Machine-learning estimates, not calculations

ML-hybrid DFT (HSE06) run on tetragonal SnO, Be substituting for Sn paired with Be substituting for Sn finished: binding energy (positive if they attract) (Be_Sn(-1) + Be_Sn(-1) → Be_Sn–Be_Sn(-2)) = 0.32 eV
estimated hybrid DFT (HSE06) run on GaAs, F substituting for As paired with Zn substituting for Ga finished: binding energy (positive if they attract) (between neutral defects) = 1.52 eV
surrogate hybrid DFT (HSE06) run on ordered Hf0.5Zr0.5O2 (Pc, No. 7), Ti substituting for Zr paired with interstitial Li, an ordered alloy finished: binding energy (positive if they attract) (Ti_Zr(0) + Li_i(+1) → Ti_Zr–Li_i(+1)) = 0.31 eV
ML-estimated DFT (r2SCAN) run on zircon-type ZrSiO4 (I4_1/amd, No. 141), Sn_i migration, net charge 0 finished: migration barrier = 0.36 eV
estimated hybrid DFT (HSE06) run on polar orthorhombic HfO2 (Pca2_1, No. 29), Mg substituting for Hf paired with Sn substituting for Hf finished: binding energy (positive if they attract) (Mg_Hf(-2) + Sn_Hf(-2) → Mg_Hf–Sn_Hf(-4)) = -0.31 eV
ML-predicted hybrid DFT (HSE06) run on α-quartz SiO2 (P3_221, No. 154), Y substituting for Si paired with a Si monovacancy finished: binding energy (positive if they attract) (between neutral defects) = 3.55 eV
ML-predicted hybrid DFT (HSE06) run on rutile SnO2 (P4_2/mnm, No. 136), Ca substituting for Sn paired with interstitial N finished: binding energy (positive if they attract) (Ca_Sn(-1) + N_i(+2) → Ca_Sn–N_i(+1)) = 2.87 eV
ML-hybrid DFT (HSE06) run on zinc-blende ZnS (F-43m), F on S's site next to interstitial K finished: binding energy (positive if they attract) (between neutral defects) = 2.05 eV